Values estimated by a neural network for real and hypothetical materials (not calculations):

At the ML-HSE06 level, Ge0.46Si0.16Te0.18Se0.2 glass (remark: a learned potential made the glass) shows an estimated band gap (tail states excluded) of 1.54 eV.
According to ML-r²SCAN+rVV10, potassium struvite (KMgPO4·6H2O) has a G of 16.0 GPa.
According to ML-r2SCAN, Sr2CdTcS3O3 (space group P-3m1) has an estimated E_gap of 0.21 eV.
At the ML-r2SCAN level, Ge3Ga3SbSe2O14 (space group P321) shows a hole effective mass mh* of 5.8 m_e.